Surrogate-model predictions

AlN(11-20) with a NdAlO3(11-20) overlayer by surrogate r2SCAN+rVV10 => ideal work of separation (W_sep) 2.11 J m⁻²
P-6m2 NbN(10-11) on Pm-3m Ti3InN(100) by surrogate r2SCAN+rVV10 => ideal work of separation (W_sep) 3.54 J m⁻²
Rh(100) with a PtAl(110) overlayer by surrogate r2SCAN+rVV10 => ideal work of separation (W_sep) 4.22 J m⁻²
P-62m TaN(10-10) on Pm-3n Nb3Sn(110) by surrogate r2SCAN+rVV10 => ideal work of separation (W_sep) 4.78 J m⁻²